# Neural-network predictions for real and hypothetical materials

ML-r2SCAN+rVV10 predicts that a Fd-3m NdMg2(111)/P-1 Nb2Se9(010) junction (remark: this method failed a lab check) has an interface separation energy of 3.06 J/m². ML-r2SCAN+rVV10 predicts that a Cmcm Y3Ge4(001)/P-4m2 AlGaAs2(001) [zincblende (100)] junction (remark: this method failed a lab check) has an interface separation energy of 1.49 J/m². ML-r2SCAN+rVV10 predicts that a Pm-3m ScAl3(110)/Pbca PdS2(001) junction (remark: this method failed a lab check) has an interface separation energy of 1.63 J/m². ML-r2SCAN+rVV10 predicts that an I-42d MgGeAs2(110)/P6/mmm TaB2(10-12) junction, fit 4 (remark: this method failed a lab check) has an interface separation energy of 2.41 J/m².